{"formula": "RbKAs2", "sg": "Pnma", "xc": "ML-r²SCAN", "predicted band gap [eV]": 0.82}
{"formula": "Pt9CuSb2", "sg": "P4/mmm", "xc": "ML-r²SCAN", "predicted band gap [eV]": 0.00}